# A fitted model's guesses for known or invented materials

Calculations on crystalline RuTaC<sub>2</sub> on top of a-Al<sub>2</sub>O<sub>3</sub>, interfacial oxygen 4.5 nm⁻² with ML-DFT-r2SCAN (remark: a learned potential made the glass; this method failed a lab check) yield an effective work function of 4.30 eV.

With ML-r2SCAN+rVV10, we obtain for Mg<sub>4</sub>GeSe<sub>5</sub> [No. 79] (remark: without LO-TO splitting) a highest zone-center phonon frequency of 259 cm⁻¹.

With ML-r2SCAN+rVV10, we obtain for a-Sb-Te-Bi-O (30 at.% Te, 18 at.% Bi and 14 at.% O, balance Sb) (remark: a learned potential made the glass) a density of 6.26 g/cm³.

Calculations on C<sub>12</sub>H<sub>14</sub>CoN<sub>4</sub>O<sub>5</sub>Se<sub>2</sub> [No. 2] with ML-r2SCAN+rVV10 yield a hole mass of 14.4 m_e.

With an ML model of the study of adsorption in HSE06+D4 (starting from r2SCAN's structures), we obtain for the (100) surface of V2NiGa [F-43m] an adsorption energy of O by HSE06+D4 of -2.45 eV.

With ML-r2SCAN+rVV10, we obtain for NiAl(110) on PdSi(011) (MnP structure) (remark: this method failed a lab check) a work of separation of 2.59 J/m².

With ML-DFT-HSE06, we obtain for Mn<sub>7</sub>In<sub>8</sub>Bi<sub>8</sub>Rh [No. 187] an estimated band gap of 0.00 eV.

Calculations on amorphous As23Ge18Ga5Te45Se9 with ML-DFT-HSE06 (remark: a learned potential made the glass) yield an estimated gap without tail states of 1.44 eV.

Calculations on a-In-Sc-O (cation ratio In:Sc = 57:43) with ML-r2SCAN with HSE06's shift (remark: a learned potential made the glass; this method failed a lab check) yield an estimated Tauc gap of 3.25 eV.

With ML-r2SCAN+rVV10, we obtain for a (-1 1 1)-oriented surface of P<sub>10</sub>H<sub>17</sub> [No. 2] an ionization potential of 5.35 eV.

Calculations on NaCo2AsO6 [R3] with ML-r2SCAN+U yield a mean electron effective mass of 3.7 electron masses.

With ML-RPBE, we obtain for a (1 0 3)-oriented surface of Er<sub>3</sub>GeS<sub>2</sub> [No. 71] an adsorption energy of N by RPBE of 0.13 eV.

With ML-DFT-r2SCAN, we obtain for LiNbV<sub>2</sub>O<sub>8</sub> [No. 2] an electronic permittivity by r2SCAN of 4.81.

Calculations on a (1 0 0)-oriented surface of Ag<sub>2</sub>HgGeSe<sub>2</sub>S<sub>2</sub> [No. 5] with ML-r2SCAN+rVV10 yield an ionization potential of 5.29 eV.

With ML-r2SCAN+rVV10, we obtain for C<sub>10</sub>H<sub>8</sub>N<sub>2</sub>O<sub>4</sub>Mg [No. 2] a mean electron effective mass of 6.6 electron masses.

Calculations on C in Pt at 400 K with ML-DFT-r2SCAN yield a free energy of segregation to grain boundaries of -0.40 eV.